the IrO2(100)/cubic C(100) contact was studied in ML-r2SCAN+rVV10 with HSE06 band edges (remark: this method failed a lab check), where its n-type SBH equals 4.4 eV.
Within ML-r2SCAN+rVV10 with HSE06 band edges, Cmcm YGe3(010) on F-43m GaAs(111)B (remark: this method failed a lab check) is found to have an n-type SBH of 0.8 eV.
Within ML-r2SCAN+rVV10 with HSE06 band edges, the AlB2(10-12)/Sb2Se3(100) contact (remark: this method failed a lab check) is found to have an n-type SBH of 0.5 eV.
Within ML-r2SCAN+rVV10 with HSE06 band edges, the Yb(100)/SrBi2Ta2O9(100) contact (remark: this method failed a lab check) is found to have an n-type SBH of 0.6 eV.
Within ML-r2SCAN+rVV10 with HSE06 band edges, the AuZn(110)/rhombohedral Al2O3(0001) contact, lattice match 4 (remark: this method failed a lab check) is found to have an n-type SBH of 4.7 eV.
Within ML-r2SCAN+rVV10 with HSE06 band edges, Imm2 Cu2GeTe3(010) on Pna21 ZnSiN2(010) (remark: this method failed a lab check) is found to have an n-type SBH of 2.4 eV.
Within ML-r2SCAN+rVV10 with HSE06 band edges, P-6m2 MoP(10-10) on R-3m KYS2(10-14), fit 2 (remark: this method failed a lab check) is found to have an n-type SBH of 1.4 eV.
C2/m Ta2Te3(20-1) on P-4m2 AlInAs2(100) [zincblende (110)] was studied in ML-r2SCAN+rVV10 with HSE06 band edges (remark: this method failed a lab check), where its n-type SBH equals 0.9 eV.
the Pt3Ge(112)/Zn2SnO4(101) [spinel (111)] contact was studied in ML-r2SCAN+rVV10 with HSE06 band edges (remark: this method failed a lab check), where its n-type SBH equals 0.5 eV.
Within ML-r2SCAN+rVV10 with HSE06 band edges, the ScB2(10-11)/RbYS2(10-14) contact (remark: this method failed a lab check) is found to have an n-type SBH of 0.5 eV.
Within ML-r2SCAN+rVV10 with HSE06 band edges, the Fe(100)/BiS2(10-1) contact (remark: this method failed a lab check) is found to have an n-type SBH of 0.7 eV.
the PtIn2(110)/AgGaSe2(101) contact was studied in ML-r2SCAN+rVV10 with HSE06 band edges (remark: this method failed a lab check), where its n-type SBH equals 0.4 eV.
the Ta2B(001)/Ga2AsP(100) [zincblende (110)] contact was studied in ML-r2SCAN+rVV10 with HSE06 band edges (remark: this method failed a lab check), where its n-type SBH equals 0.9 eV.
Within ML-r2SCAN+rVV10 with HSE06 band edges, Pm-3m ScPt3(100) on Ibam SiSe2(010) (remark: this method failed a lab check) is found to have an n-type SBH of 1.0 eV.
Within ML-r2SCAN+rVV10 with HSE06 band edges, the TmAu(111)/AlInN2(010) [wurtzite (10-10)] contact (remark: this method failed a lab check; 4f levels left out) is found to have an n-type SBH of 0.5 eV.
Within ML-r2SCAN+rVV10 with HSE06 band edges, Ccce AuSn4(110) on Pmc21 ScAlN2(110) [wurtzite (10-10)] (remark: this method failed a lab check) is found to have an n-type SBH of 1.9 eV.
the TiAl(101)/Ga2Te5(121) contact was studied in ML-r2SCAN+rVV10 with HSE06 band edges (remark: this method failed a lab check), where its n-type SBH equals 0.6 eV.
Within ML-r2SCAN+rVV10 with HSE06 band edges, R-3m HgIn(11-20) on P-3m1 CaZn2As2(0001) (remark: this method failed a lab check) is found to have an n-type SBH of 1.0 eV.
Within ML-r2SCAN+rVV10 with HSE06 band edges, P63/mmc Cd(10-10) on Pnma CaZrO3(010), fit 2 (remark: this method failed a lab check) is found to have an n-type SBH of 1.8 eV.
the Hf(10-10)/RbDyS2(10-11) contact, lattice match 3 was studied in ML-r2SCAN+rVV10 with HSE06 band edges (remark: this method failed a lab check; 4f levels left out), where its n-type SBH equals 0.3 eV.
Within ML-r2SCAN+rVV10 with HSE06 band edges, the Cu(100)/TlInTe2(110) contact (remark: this method failed a lab check) is found to have an n-type SBH of 0.1 eV.
the Ir4Si5(001)/ZnTiO3(0001) contact was studied in ML-r2SCAN+rVV10 with HSE06 band edges (remark: this method failed a lab check), where its n-type SBH equals 0.6 eV.
the Pt2Si(112)/WO3(001) contact, lattice match 2 was studied in ML-r2SCAN+rVV10 with HSE06 band edges (remark: this method failed a lab check), where its n-type SBH equals -0.6 eV.
Within ML-r2SCAN+rVV10 with HSE06 band edges, the CuTe(001)/Ca4Bi2O(001) contact (remark: this method failed a lab check) is found to have an n-type SBH of 1.4 eV.
Pm-3m TmAu(100) on Pnma AlO2H(100) was studied in ML-r2SCAN+rVV10 with HSE06 band edges (remark: this method failed a lab check; 4f levels left out), where its n-type SBH equals 2.0 eV.
Within ML-r2SCAN+rVV10 with HSE06 band edges, the tetragonal YSi2(001)/B(10-11) contact (remark: this method failed a lab check) is found to have an n-type SBH of 1.3 eV.
Within ML-r2SCAN+rVV10 with HSE06 band edges, the YB6(111)/cubic CuI(100) contact (remark: this method failed a lab check) is found to have an n-type SBH of 1.7 eV.
Within ML-r2SCAN+rVV10 with HSE06 band edges, the PtSn2(111)/Cu2HgSiS4(110) contact (remark: this method failed a lab check) is found to have an n-type SBH of 0.7 eV.
Pm-3m LaPd3(110) on Pmn21 AgCd2GaS4(110) was studied in ML-r2SCAN+rVV10 with HSE06 band edges (remark: this method failed a lab check), where its n-type SBH equals 0.5 eV.
the Nb4O5(100)/AlAs(111)B contact, lattice match 3 was studied in ML-r2SCAN+rVV10 with HSE06 band edges (remark: this method failed a lab check), where its n-type SBH equals 0.9 eV.
R-3m Y2C(0001) on Amm2 BaTiO3(100) was studied in ML-r2SCAN+rVV10 with HSE06 band edges (remark: this method failed a lab check), where its n-type SBH equals 0.1 eV.
the AuSn(0001)/KNbO3(010) contact was studied in ML-r2SCAN+rVV10 with HSE06 band edges (remark: this method failed a lab check), where its n-type SBH equals -0.1 eV.